ML-r2SCAN predicts that BaMg3Hf4O12 (Im-3) (at 300 K) has a κ$_L$ (isotopically pure) of 5.0 W m⁻¹ K⁻¹.